Estimated by a model fitted to DFT

monoclinic Ga2O3, nearest-neighbor Va_Ga–Va_Ga pair / ML-predicted HSE / binding energy (positive if they attract) (v_Ga(-2) + v_Ga(-2) → v_Ga–v_Ga(-4)): -0.24 eV
As1 Ga1, nearest-neighbor C_Ga–Al_Ga pair / ML-estimated HSE / binding energy (positive if they attract) (Fermi level at the conduction band's bottom): 0.11 eV
Ga1 N1, nearest-neighbor Y_Ga–F_N pair / ML-HSE / binding energy (positive if they attract) (between neutral defects): 0.8 eV
α-Al2O3 (space group R-3c), nearest-neighbor Va_Al–Se_O pair / ML-estimated HSE / binding energy (positive if they attract) (Se_O(+1) + v_Al(0) → Se_O–v_Al(+1)): 5.49 eV
α-quartz SiO2 (space group P3221), P on Si's site next to interstitial Cu / ML-estimated HSE / binding energy (positive if they attract) (P_Si(+1) + Cu_i(+2) → P_Si–Cu_i(+3)): -2.03 eV
ordered Hf0.5Zr0.5O2 (space group Pc), nearest-neighbor Zn_Hf–W_Zr pair, an ordered alloy / ML-predicted HSE / binding energy (positive if they attract) (W_Zr(+2) + Zn_Hf(+1) → W_Zr–Zn_Hf(+3)): 0.17 eV
A-type La2O3, nearest-neighbor Sn_La–Sn_La pair / surrogate HSE / binding energy (positive if they attract) (Sn_La(+1) + Sn_La(+1) → Sn_La–Sn_La(+2)): 0.22 eV
monoclinic ZrO2 (space group P21/c), Al on Zr's site next to interstitial Na / ML-predicted HSE / binding energy (positive if they attract) (Fermi level at mid-gap): 0.98 eV
monoclinic HfO2 (space group P21/c), K on Hf's site next to Si on Hf's site / ML-predicted HSE / binding energy (positive if they attract) (Fermi level at the host's own trapped hole's level): 1.39 eV
O1 Zn1, nearest-neighbor Mn_i–Mg_Zn pair / ML-estimated HSE / binding energy (positive if they attract) (Fermi level at the valence band's top): -0.09 eV
4H-SiC (space group P63mc), Co on Si's site next to interstitial Li / surrogate HSE / binding energy (positive if they attract) (Co_Si(-2) + Li_i(+1) → Co_Si–Li_i(-1)): 1.65 eV
Si, nearest-neighbor Cr_i–Co_i pair / ML-estimated HSE / binding energy (positive if they attract) (between neutral defects): 0.58 eV
Al1 N1, nearest-neighbor N_i–Ca_Al pair / ML-estimated HSE / binding energy (positive if they attract) (Fermi level at the conduction band's bottom): -0.8 eV
C (space group Fd-3m), nearest-neighbor Sb_C–O_C pair / estimated HSE / binding energy (positive if they attract) (O_C(-2) + Sb_C(+1) → O_C–Sb_C(-1)): 6.21 eV
bixbyite Sc2O3, nearest-neighbor Ni_i–In_Sc pair / ML-HSE / binding energy (positive if they attract) (In_Sc(0) + Ni_i(+3) → In_Sc–Ni_i(+3)): 0.12 eV
Ga1 In1 O4 Zn1 (space group P2/m), nearest-neighbor F_i–Zr_Ga pair, an ordered alloy / surrogate HSE / binding energy (positive if they attract) (Fermi level at the valence band's top): 0.08 eV
CuAu-type In0.5Ga0.5As, nearest-neighbor Va_Ga–Sn_Ga pair, an ordered alloy / ML-predicted HSE / binding energy (positive if they attract) (Sn_Ga(+1) + v_Ga(-3) → Sn_Ga–v_Ga(-2)): 0.86 eV
bixbyite Y2O3, nearest-neighbor O_i–Co_i pair / surrogate HSE / binding energy (positive if they attract) (Co_i(+1) + O_i(0) → Co_i–O_i(+1)): 1.42 eV
wurtzite BeO (space group P63mc), Ca on Be's site next to S on O's site / ML-HSE / binding energy (positive if they attract) (Ca_Be(0) + S_O(+2) → Ca_Be–S_O(+2)): 1.75 eV
Ge, nearest-neighbor Co_i–Sb_Ge pair / ML-estimated HSE / binding energy (positive if they attract) (Fermi level at the conduction band's bottom): -0.15 eV
zinc blende BN, nearest-neighbor Va_B–Ba_B pair / ML-HSE / binding energy (positive if they attract) (Ba_B(-1) + v_B(0) → Ba_B–v_B(-1)): 3.67 eV
In1 P1, nearest-neighbor Cu_In–Be_In pair / ML-estimated HSE / binding energy (positive if they attract) (between neutral defects): 0.14 eV
rhombohedral LaAlO3, nearest-neighbor Mg_Al–Fe_Al pair / estimated HSE / binding energy (positive if they attract) (Fe_Al(+2) + Mg_Al(0) → Fe_Al–Mg_Al(+2)): 0.33 eV
Cd1 Te1, nearest-neighbor Na_i–Ti_Cd pair / ML-HSE / binding energy (positive if they attract) (Fermi level at the conduction band's bottom): 0.16 eV